Estimates, from a fitted model

Columns: ML-estimated characteristic Debye temperature [K]; ML-estimated bulk modulus B [GPa]; ML-estimated mean atomic volume [Å^3]; ML-estimated melting point [kelvins]; ML-estimated total thermal conductivity [W/(m K)]
CeO8Pd2 | 311, 60, 13.86, 1000, 5.1
Ga₂YbP₂ | 332, 81, 20.4, 1500, 5.1
YbIr₂Pb | 177, 155, 18.48, 1800, 24.1
Mn₀.₄Co₀.₆B | 699, 251, 8.19, 1700, 12.2
SbAg2 | 186, 73, 20.4, 860, 25.3
ClCrSe | 251, 22.6, 21.4, 1100, 4.48
LaPtGe0.96Si0.04 | 228, 128, 22.4, 1800, 4.29
Pr₄Sb₀.₆Se₂.₄O₄ | 293, 92, 20.0, 1900, 1.95
Co₁.₆₃₂V₀.₄₀₈Fe₁.₀₇Al₀.₈₉ | 465, 181, 11.95, 1600, 17.4
SrAg₂SnSe₄ | 164, 36.7, 26.5, 1100, 0.494
S3CrCo3H | 366, 83, 13.19, 1200, 3.51
GeBi₄Se₇ | 176, 45.4, 27.3, 910, 0.77
Ba2CaZn2P2O2 | 306, 64, 19.86, 1600, 1.71
As₂Fe₃ [R3̄m, rhombohedral] | 308, 95, 13.92, 1200, 3.46
NdAlSb | 265, 66, 25.7, 1700, 10.8
FRhTe | 227, 60, 18.03, 1200, 7.7